In place of calculations or measurements, all entries below give a machine-learned model's estimate of what the named method would yield. Some random noise has been added.

ML-HSE06 puts the neutral-interstitial binding energy for F at an interstitial site held at a cluster of two Mg substituted next to a vacancy in diamond cubic Si (Fd-3m, #227) at about 2.95 eV.
The entry for a molybdenum–scandium defect pair (MoSi–ScSi) in diamond cubic silicon (Fd$\bar{3}$m, no. 227) records the ML-HSE06 E$_{bind}$ (neutral pair from neutral constituents, isolated defects minus complex) as about 2.1 eV.
As for the complex formed when the Hf interstitial joins a vacancy decorated with two P on adjacent substitutional sites in diamond cubic silicon (Fd3̄m, no. 227), the trapping energy (energy released when the neutral cluster binds one more neutral interstitial) with ML-HSE06 comes out at about 3.2 eV.
The ML-HSE06 value of the binding energy of the complex for neutral pair from neutral constituents (positive if bound) for a complex of interstitial C and a substitutional Be atom in Si is about 2.44 eV.
When the Be-Ta pair (Be_Si–Taᵢ) in zincblende Si₀.₅Ge₀.₅ (F-43m, ordered alloy phase) is treated with ML-HSE06, the binding energy for neutral defects (positive if bound) is 2.03 eV.
For vanadium substituting for Ge next to Y substituting for Si in zinc-blende Si0.5Ge0.5 (an ordered alloy), ML-HSE06 gives the association energy (neutral defects, positive means attraction) as 2.98 eV.
Checked the ML-HSE06 E$_b$ (> 0 is attractive) for neutral pair from neutral constituents for a defect pair of a substitutional sodium impurity and boron at an interstitial site in diamond cubic silicon (Fd-3m) and got about 4.5 eV.
The ML-HSE06 result for the binding energy of the complex for neutral defects (positive = bound) of a gold–cadmium defect pair (Au_Si–Cd_Ge) in zinc-blende Si0.5Ge0.5 (F-43m, ordered alloy structure) is 1.2 eV.
Using ML-HSE06, we find that the trapping energy (energy released when the neutral cluster binds one more neutral interstitial) for the F interstitial held at a vacant site bordered by three In in substitutional positions in α-germanium is 2.10 eV.
Method: ML-HSE06; property: pairing energy (neutral defects, isolated defects minus complex); structure: Nb on Ge's site next to Re on Ge's site in diamond-cubic Ge (Fd-3m); value: about 2.4 eV.
[ML-HSE06] The binding energy for neutral pair from neutral constituents (positive if bound) for a complex of lithium at an interstitial site and niobium at an interstitial site (Li_i–Nb_i) in Si-I is about 0.5 eV.
